A fitted model's guesses for known or invented materials:

C32H30N2O8 (Cmc21) | ML-r²SCAN+rVV10 | estimated E_g 2.96 eV
ScZr2Ti6P11 (C2/m) | ML-PBEsol | bulk modulus B_0 126 GPa
Ba2GaGe3 (Cm) | ML-r²SCAN | E_f -0.58 eV per atom
AgMg(110) on a BaO(001) substrate | ML-r²SCAN+rVV10 (remark: this method failed a lab check) | work of interfacial separation per unit area 0.72 J/m²